Estimates, from a fitted model

Columns: ML-estimated volume per atom [Å^3]; ML-estimated shear modulus μ [gigapascals]; ML-estimated thermal conductivity k [W/(m K)]; ML-estimated bulk modulus [GPa]; ML-estimated formation enthalpy [eV per atom]
BaHf(AsO4)2: 15.50, 34.9, 3.06, 53, -2.5
P2S5: 25.2, 8.5, 3.58, 10, -0.24
Ru0.2Fe1.8O3: 10.10, 78, 8.8, 220, -1.7
AgBiSe6Mg: 24.8, 18.2, 0.82, 47, -0.42
YVC6N6O4: 17.06, 13.7, 4.14, 28, -0.74
AlH10Ge5: 14.50, 9.4, 3.42, 13, 0.09
CaVP2O8: 11.70, 51, 3.14, 80, -2.8
KZnGe2P2H5O6: 13.42, 16.4, 1.41, 30, -1.3
RbTe2CrO6: 15.97, 24.7, 1.30, 43, -1.6
rubidium yttrium tantalum oxide RbYTa2O7 (space group P2_1/c, monoclinic): 14.79, 60, 1.42, 90, -3.2
bismuth iron scandium oxide BiFe0.77Sc0.23O3: 13.06, 42.0, 2.09, 100, -1.7
H7C6TeNbBr2O3: 14.30, 6.7, 1.94, 11, -0.48
Na-Li-Cd-Sn compound Na1.98Li0.02CdSn: 27.2, 13.7, 1.10, 27, -0.25
Zn12Be17O29: 8.74, 93, 17.7, 180, -2.6
Ba2Ho4H2S9: 22.0, 32.1, 1.27, 58, -2.1
Nb3BiS3: 20.1, 47.1, 3.11, 100, -1.0